Q: What does ML-r2SCAN give for the (110) face of Y3Co3Ag8 (space group No. 40)?
A: The work function is 3.90 eV.

Task: estimate the ML-r2SCAN result for the (001) face of ThZnAs2 (space group No. 59).
Answer: work function 4.56 eV

Q: What does ML-rev-vdW-DF2 give for the (10-11) face of Al2HfS4 (space group No. 194)?
A: The work function is 4.47 eV.

Q: What does ML-r²SCAN+rVV10 give for the (110) face of Ag8Se (space group No. 65)?
A: The work function is 4.57 eV.

Q: What does ML-r²SCAN+rVV10 give for the (101) face of PdBi4 (space group No. 125)?
A: The work function is 4.10 eV.

Q: What does ML-r²SCAN+rVV10 give for the (110) face of PaAs (space group No. 225)?
A: The work function is 3.28 eV.

Task: estimate the ML-r²SCAN+rVV10 result for the (30-2) surface of CuHgSe2 (space group P21/c).
Answer: work function 5.33 eV

Task: estimate the ML-r2SCAN result for the (100) face of MgSc2WTe6 (space group No. 11).
Answer: work function 5.30 eV